Al5La3O12 garnet by ML-DFT (r2SCAN) => bulk modulus B0 168 GPa
Fe2Ge2Mo3Ta (Fmmm) by ML-DFT (r2SCAN) => bulk modulus B0 208 GPa